- ScIn3/aluminum antimonide (001) interface: ML-r2SCAN with HSE06 band edges (remark: this method failed a lab check) electron barrier 0.66 eV
- HfRh3/SiGe(110) interface: ML-r2SCAN with HSE06 band edges (remark: this method failed a lab check) electron barrier 0.74 eV
- ScAg/AlGaAs2(001) interface: ML-r2SCAN with HSE06 band edges (remark: this method failed a lab check) electron barrier 0.57 eV
- ScRu/diamond(111) interface: ML-r2SCAN with HSE06 band edges (remark: this method failed a lab check) electron barrier 4.21 eV